A fitted model's guesses for possibly hypothetical materials (not calculations)

| Compound | Space group | Method | Electron effective mass [m0] |
|---|---|---|---|
| orthorhombic C17H13N3OS | Cccm, No. 66 | ML-r2SCAN+rVV10 | 5 |